Estimated by a model fitted to DFT

Formula, Symmetry, System, Method, Remark, Result
SiC, P63mc, "interstitial Ti atoms in the +4 charge state, 4H", ML-estimated r2SCAN, -, diffusion barrier 2.23 eV
monoclinic ZrO2, P21/c, Si_Zr-H_i complex, ML-estimated HSE06, shallow levels aren't counted, ε(+1/-1) − E_V 3.61 eV
o-HfO2, Pca21, Fe on Hf's site next to Re on Hf's site, ML-HSE06, -, binding energy associated with Fe_Hf(-2) + Re_Hf(-5) → Fe_Hf–Re_Hf(-7) -1.08 eV
"Hf0.5Zr0.5O2 in hafnia's polar orthorhombic form, with Hf and Zr in alternate (001) planes", -, Ta at a Hf site next to Ti replacing a Hf atom, estimated HSE06, -, complex binding energy with E_F at the host's own trapped hole's level -0.06 eV
β-Ga2O3, -, Re on the Ga sublattice paired with substitutional Cd on the Ga site at nearest-neighbour distance, ML-estimated HSE06, shallow levels aren't counted, ε(+1/0) above the valence band maximum 2.89 eV
Si, Fd-3m, "I_Si-V_Si pair, q = -1, diamond-cubic", ML-predicted r2SCAN, -, migration barrier 1.89 eV
bixbyite In2O3, -, nearest-neighbor pair of substitutional Te on the O sublattice and a F_O substitution, ML-estimated HSE06, -, defect-pair binding energy for F_O(+1) + Te_O(+6) → F_O–Te_O(+7) -1.37 eV
α-Al2O3, R-3c, "complex of substitutional Ti on the Al sublattice and an extra, interstitial Cu atom", estimated HSE06, shallow levels aren't counted, position of the +4/+3 level above the VBM 0.36 eV
wurtzite AlN, P63mc, substitutional Si on the Al site in the first coordination shell of substitutional As on the N site, estimated HSE06, -, binding energy (positive if they attract) (Fermi level at the conduction band's bottom) 1.28 eV